Estimates, from a fitted model

Columns: ML-estimated bulk modulus [gigapascals]; ML-estimated thermal expansion coefficient [10⁻⁶/K]; ML-estimated volume per atom [Å³]
Sm2Hf2O7: 175, 8.4, 13.51
Fe0.25Bi0.75Se0.92: 36.6, 14.7, 26.9
Al6As: 75, 15.1, 18.42
Li2V6Ni3O19: 77, 10.1, 11.75
Li2NiCl4: 28.5, 30.2, 18.91
RbGaTe2 [I4/mcm]: 18.3, 29.1, 34.8
AlKCdH10Zn2: 18.2, 22.6, 12.94
HfBrS [Pmmn]: 28.0, 17.2, 24.5
RbI0.4Br0.6: 12.9, 39.9, 44.2
CdNi2: 140, 14.2, 13.46
Cr2As4O13: 86, 6.7, 11.96
YCo2B2C: 192, 8.1, 10.87
GeWO4: 189, 5.4, 10.74
KCuS2: 24.7, 26.8, 23.4
Ta4Ge11: 146, 10.5, 16.66
CrBi2O6: 55, 10.8, 14.25